Estimated by a model fitted to DFT

Calculations on a nearest-neighbor F_{O}–Cuᵢ pair in monoclinic zirconia [P2₁/c] with ML-predicted HSE06 yield an E_b (F_{O}[+] + Cuᵢ[2+] → (F_{O}-Cuᵢ)[3+], positive if bound) of -0.35 eV.
With ML-predicted HSE06, we obtain for Be on Si's site next to Y on Si's site in alpha-quartz SiO2 [P3221] an E_b (Be_{Si}[0] + Y_{Si}[0] → (Be_{Si}-Y_{Si})[0], positive if bound) of 2.68 eV.
With ML-predicted r2SCAN, we obtain for diffusion of P-site F via P vacancies in zinc blende gallium phosphide (q = +1) a migration barrier of 2.52 eV.
Calculations on a nearest-neighbor Nb_{Hf}–Naᵢ pair in baddeleyite-type hafnium oxide with surrogate HSE06 yield an E_b (Nb_{Hf}[−] + Naᵢ[+] → (Nb_{Hf}-Naᵢ)[0], positive if bound) of 0.53 eV.
With ML-predicted HSE06, we obtain for a nearest-neighbor Ge_{Al}–Sn_{Al} pair in alpha-alumina [R-3c] an E_b (Ge_{Al}[−] + Sn_{Al}[+] → (Ge_{Al}-Sn_{Al})[0], positive if bound) of 0.77 eV.
Calculations on a nearest-neighbor As_{Ga}–Sn_{Ga} pair in zinc blende gallium antimonide [F-43m] with ML-HSE06 yield an E_b (p-type limit, E_F = E_v, positive if bound) of -0.42 eV.
Calculations on Na on Ga's site next to interstitial Li in zinc-blende GaAs [F-43m] with ML-predicted HSE06 yield an E_b (Na_{Ga}[−] + Liᵢ[+] → (Na_{Ga}-Liᵢ)[0], positive if bound) of 0.6 eV.
With ML-HSE06, we obtain for S hopping between interstitial positions in zinc blende ZnSe (q = 0) a migration barrier of 0.75 eV.
Calculations on a nearest-neighbor Sr_{Ti}–V_{O} pair in anatase titanium dioxide [I4₁/amd] with ML-estimated HSE06 yield an E_b (neutral defects, positive if bound) of 5.31 eV.
Calculations on a nearest-neighbor Li_{Be}–Sc_{Be} pair in bromellite (beryllium oxide) with estimated HSE06 yield an E_b (Li_{Be}[−] + Sc_{Be}[+] → (Li_{Be}-Sc_{Be})[0], positive if bound) of 0.71 eV.
Calculations on a nearest-neighbor P_{Ga}–Si_{O} pair in monoclinic gallium oxide with ML-predicted HSE06 yield an E_b (E_F = E_v + E_g/2, positive if bound) of 0.16 eV.
With ML-HSE06, we obtain for Ge on Cu's site next to Zr on Cu's site in Cu2O [Pn-3m] an E_b (Ge_{Cu}[+] + Zr_{Cu}[+] → (Ge_{Cu}-Zr_{Cu})[2+], positive if bound) of -0.34 eV.
Calculations on diffusion of In-site Re via In vacancies in zinc blende indium phosphide (q = -3) with ML-estimated HSE06 yield a migration barrier of 2.03 eV.
With surrogate HSE06, we obtain for a nearest-neighbor C_{Al}–Sn_{Al} pair in wurtzite aluminum nitride (remark: shallow levels aren't counted) a transition level ε(+/0) measured from the VBM of 3.38 eV.
With estimated HSE06, we obtain for a nearest-neighbor Lu_{Si}–P_{C} pair in 4H-silicon carbide an E_b (E_F = E_v + E_g/2, positive if bound) of 0.47 eV.
With ML-estimated r2SCAN, we obtain for Mn hopping between interstitial positions in zircon-type hafnium silicate (q = 0) a migration barrier of 0.55 eV.
Calculations on C hopping between interstitial positions in β-silicon nitride (q = -2) with ML-estimated r2SCAN yield a migration barrier of 1.01 eV.
Calculations on Si on La's site next to interstitial N in hexagonal La2O3 [P-3m1] with ML-predicted HSE06 (remark: shallow levels aren't counted) yield a transition level ε(3+/2+) measured from the VBM of 2.06 eV.
With estimated HSE06, we obtain for a nearest-neighbor Lu_{B}–Mg_{B} pair in h-boron nitride [P6₃/mmc] (remark: shallow levels aren't counted) a transition level ε(+/0) measured from the VBM of 1.56 eV.
With estimated HSE06, we obtain for Mn hopping between interstitial positions in rutile tin dioxide (q = 0) a migration barrier of 0.3 eV.
With ML-predicted HSE06, we obtain for a nearest-neighbor In_{Ga}–Cuᵢ pair in wurtzite gallium nitride [P6₃mc] an E_b (In_{Ga}[0] + Cuᵢ[−] → (In_{Ga}-Cuᵢ)[−], positive if bound) of 0.18 eV.
Calculations on Zr migration by the interstitial mechanism in AlAs [F-43m] (zinc-blende, charge +4) with surrogate r2SCAN yield a migration barrier of 2.08 eV.
With estimated HSE06, we obtain for Cr on C's site next to a vacancy of C in C [Fd-3m] (remark: shallow levels aren't counted) a transition level ε(+/0) measured from the VBM of 1.14 eV.
Calculations on Au hopping between interstitial positions in rhombohedral yttrium oxyfluoride (q = -1) with surrogate HSE06 yield a migration barrier of 1.54 eV.
With surrogate r2SCAN, we obtain for Al hopping between interstitial positions in ordered ferroelectric Hf₀.₅Zr₀.₅O₂ (q = +1) a migration barrier of 1.89 eV.
With surrogate r2SCAN, we obtain for Br hopping between interstitial positions in fluorite-type calcium fluoride (q = -1) a migration barrier of 0.79 eV.
Calculations on S hopping between interstitial positions in orthorhombic disilicon dinitride oxide (q = +2) with ML-r2SCAN yield a migration barrier of 1.01 eV.
With ML-HSE06, we obtain for a nearest-neighbor Zr_{Si}–Hᵢ pair in silicon-I an E_b (E_F = E_v + E_g/2, positive if bound) of 0.43 eV.
Calculations on Sc migration by the interstitial mechanism in ZrSiO4 [I41/amd] (zircon-type, charge +1) with ML-predicted HSE06 yield a migration barrier of 0.29 eV.
With ML-predicted r2SCAN, we obtain for As migration by the interstitial mechanism in Sc2O3 [Ia-3] (bixbyite, charge +1) a migration barrier of 1.28 eV.
With ML-predicted HSE06, we obtain for a nearest-neighbor Si_{Ge}–Cᵢ pair in diamond-cubic germanium (remark: shallow levels aren't counted) a transition level ε(+/0) measured from the VBM of 0.04 eV.
With ML-estimated HSE06, we obtain for a nearest-neighbor Ag_{Ge}–As_{Ge} pair in rutile germanium dioxide [P4₂/mnm] (remark: shallow levels aren't counted) a transition level ε(0/−) measured from the VBM of 1.21 eV.